Machine-learning estimates, not calculations

| compound | symmetry | case | theory | remark | result |
|---|---|---|---|---|---|
| diamond-cubic Ge | - | complex of a K_i interstitial and a nitrogen interstitial | ML-HSE06 | - | complex binding energy for total charge +2 0.31 eV |
| wurtzite GaN | - | nearest-neighbour pair of F at a site normally held by N and one As atom in place of a host N atom | estimated HSE06 | - | binding energy with pair and constituents neutral 0.84 eV |
| zircon, ZrSiO4 | - | nearest-neighbour configuration of an interstitial Na atom and a single O atom replacing Si | ML-estimated HSE06 | shallow levels aren't counted | 0/-1 level relative to the VBM 3.96 eV |
| cubic BAs | F-43m | Cu on B's site next to Re on B's site | ML-predicted HSE06 | shallow levels aren't counted | +1/0 charge-state transition energy above the VBM 0.36 eV |
| monoclinic HfO2 | - | C at an O site paired with Cu on the Hf site | surrogate HSE06 | shallow levels aren't counted | location of ε(+3/+2) above the valence band edge 2.23 eV |
| GeO2 | - | interstitially diffusing Pd [+3], rutile | ML-predicted HSE06 | - | long-range migration barrier 1.16 eV |
| zinc blende ZnS | No. 216 | interstitial vanadium complexed with a Sr dopant on a Zn site | ML-estimated hybrid DFT (HSE06) | - | complex binding energy for (Sr_Zn-vanadium_i)[1-] formed from Sr_Zn[0] + vanadium_i[1-] (energy released on pairing) 0.23 eV |
| zinc-blende InP | - | complex of a Ca atom occupying an In site and a vacant P site | ML-estimated HSE06 | - | binding energy (positive if they attract) (Ca_In(-1) + v_P(+1) → Ca_In–v_P(0)) 0.82 eV |
| molybdenite (MoS2) | P63/mmc | O at a S site paired with interstitial C | estimated HSE06 | - | binding energy in the neutral charge state 0.81 eV |
| zinc-blende GaAs | - | beryllium at a gallium site paired with substitutional tellurium on the arsenic sublattice | ML-estimated HSE06 | - | association energy for Be_Ga(-1) + Te_As(+1) → Be_Ga–Te_As(0) 0.48 eV |
| monoclinic ZrO2 | - | nearest-neighbor pair of a V_O vacancy and Cu at a Zr site | estimated HSE06 | - | binding energy for all-neutral constituents 6.76 eV |
| Si-I | - | vacancy of Si next to interstitial Fe | surrogate HSE06 | - | binding energy in the neutral charge state 2.13 eV |
| rhombohedral LaAlO3 | - | In_La substitution paired with the Al vacancy | ML-HSE06 | - | charge-conserving binding energy for In_La(0) + v_Al(+1) → In_La–v_Al(+1) 0.42 eV |
| 4H-SiC | P63mc | Al substituting for Si with O substituting for Si as its nearest neighbour | estimated HSE06 | - | binding energy of the pair in charge state 0 0.83 eV |
| zinc-blende CdTe | F-43m | Ge on Cd's site next to Sn on Cd's site | surrogate HSE06 | shallow levels aren't counted | CBM-referenced depth of ε(+2/0) 0.59 eV |
| SiGe | F-43m | interstitial Nb diffusion, ordered zinc-blende, charge 0 | surrogate r2SCAN | - | rate-limiting migration barrier 2.02 eV |
| InGaZnO4 | P2/m | complex of Y replacing a Ga atom and the O vacancy, an ordered alloy | estimated HSE06 | - | pair binding energy at total charge 0 0.07 eV |
| wurtzite AlN | P63mc | 1NN complex of Sn at a site normally held by Al with Zn substituting for Al | surrogate HSE06 | - | neutral-state association energy 4.39 eV |
| β-Ga2O3 | - | nearest-neighbor pair of a Cu_Ga substitution and substitutional Be on the Ga sublattice | ML-predicted HSE06 | shallow levels aren't counted | -2/-3 level, VBM-referenced 3.3 eV |
| YF3 | Pnma | interstitial Sn diffusion, orthorhombic, charge 0 | ML-predicted r2SCAN | - | migration enthalpy 0.71 eV |
| zinc-blende ZnSe | - | interstitial Hf in charge state +4 | ML-r2SCAN | - | migration barrier 1.71 eV |
| corundum (Al2O3) | - | nearest-neighbour configuration of the Ba-on-Al substitution and interstitial Ni | ML-predicted HSE06 | - | complex binding energy for total charge +2 1.41 eV |
| bixbyite Sc2O3 | - | Se at an O site paired with an extra, interstitial Co atom | ML-HSE06 | - | binding energy with the Fermi level at mid-gap 0.31 eV |
| h-BN | - | Co_i interstitial beside Y on the B site | ML-predicted HSE06 | shallow levels aren't counted | transition level above valence band (+2/+1) 1.39 eV |